monolayer MoTe2 supported on Re(0001) by ML-r2SCAN+rVV10 with HSE06 band edges (remark: this method failed a lab check) -> electron barrier 0.6 eV
monolayer Bi2Te3 on Tl(0001) by ML-r2SCAN+rVV10 with HSE06 band edges (remark: this method failed a lab check) -> electron barrier -0.8 eV
monolayer WSe2 supported on W(111) by ML-r2SCAN+rVV10 with HSE06 band edges (remark: this method failed a lab check) -> electron barrier 0.7 eV
monolayer WSSe (Se side down) supported on VN(100) by ML-r2SCAN+rVV10 with HSE06 band edges (remark: this method failed a lab check) -> electron barrier 0.6 eV
monolayer Bi2Te3 supported on ZrTe2 by ML-r2SCAN+rVV10 with HSE06 band edges (remark: this method failed a lab check) -> electron barrier -0.1 eV
monolayer MoSe2 supported on Hf(0001) by ML-r2SCAN+rVV10 with HSE06 band edges (remark: this method failed a lab check) -> electron barrier 0.8 eV
monolayer Bi2Te3 supported on Ni(100) by ML-r2SCAN+rVV10 with HSE06 band edges (remark: this method failed a lab check) -> electron barrier -0.6 eV
monolayer PtSe2 supported on TaC(100) by ML-r2SCAN+rVV10 with HSE06 band edges (remark: this method failed a lab check) -> electron barrier 0.6 eV